Surrogate-model predictions

## film of Fm-3m TiC(100) on Pm-3m FeRh(100)
estimated r²SCAN+rVV10 results
work of separation W_sep: 4.52 J/m²

## film of R-3m PtCoO2(0001) on Fm-3m ZrB12(110)
estimated r²SCAN+rVV10 results
work of separation W_sep: 5.82 J/m²